These calculated values have been blurred a little, so none is exact

## HfZrO4 [Pc], 1NN complex of substitutional W on the Hf site with a single Si atom replacing Hf, an ordered alloy
approximate HSE06 results
+3/+2 level relative to the VBM: 1.05 eV